Estimates for ideal, clean interfaces

* W$_2$C(010) (Pbcn)/BeS(110) (F-43m) interface: estimated r2SCAN+rVV10 (remark: this method failed a lab check: work of separation) interfacial work of separation 2.2 J m⁻²
* Zr$_5$Al$_3$C(10-10) (P6$_3$/mcm)/Ti$_3$AlN(110) (Pm-3m) interface: estimated r2SCAN+rVV10 interfacial work of separation 3.58 J m⁻²
* Pd$_2$Si(0001) (P-62m)/Sn(101) (I4$_1$/amd) interface: estimated r2SCAN+rVV10 interfacial work of separation 2.17 J m⁻²
* R-3 BaSnF6(10-10) on F-43m BeSe(100): estimated r2SCAN+rVV10 interfacial work of separation 0.84 J m⁻²